Approximate values: calculated results with some random noise added.

As for C for Si in plane 1 (site 3, with 4 Ti and 3 Si as neighbours) at a contact of amorphous Ti0.50Si0.50 on Si, sample 3, the energy change on segregation from the bulk with approximate r2SCAN (VASP, relaxed) comes out at -0.1 eV.
The approximate r2SCAN (VASP, relaxed) data give the energy change on segregation from the bulk for C substituting for Si on the film side of the interface between Si and amorphous Ni0.50Si0.50 (sample 3, site 1, coordinated by 1 Ni and 3 Si) as -0.23 eV.
The energy change on segregation from the bulk that approximate r2SCAN (VASP, relaxed) assigns to S for Ge in plane 2 (site 1, with 4 Ge as neighbours) at a contact of amorphous Ti0.50Ge0.50 on Ge, sample 1 is about -0.87 eV.
As for P for Si in plane 1 (site 6, with 4 Ti and 3 Si as neighbours) at a contact of amorphous Ti0.50Si0.50 on Si, wide sample 4, the energy change on segregation from the bulk with approximate r2SCAN (VASP, relaxed, force limit: 0.01) comes out at -0.85 eV.
Entry for Ga substituting for Si on the film side of the interface between Si and amorphous Ti0.50Si0.50 (sample 2, site 5, coordinated by 6 Ti and 3 Si): approximate r2SCAN (VASP, unrelaxed, k points: 2) energy change on segregation from the bulk = -0.07 eV.
The entry for the boron dopant replacing silicon at site 1 of atomic plane 3 (coordinated by 4 Si) at the interface between silicon and amorphous Ti0.50Si0.50, sample 26 records the approximate r2SCAN (VASP, relaxed) energy change on segregation from the bulk as about -1.00 eV.
In approximate r2SCAN (VASP, unrelaxed), the energy change on segregation from the bulk associated with the indium dopant replacing silicon at site 1 of atomic plane 3 (coordinated by 4 Si) at the interface between silicon and amorphous Ti0.50Si0.50, sample 11 is about -0.6 eV.
Within the approximate HSE06 with spin–orbit coupling approximation, the energy change on segregation from the bulk for Ga substituting for Si on the film side of the interface between Si and amorphous Ti0.50Si0.50 (sample 15, site 8, coordinated by 7 Ti and 2 Si) takes the value -0.67 eV.
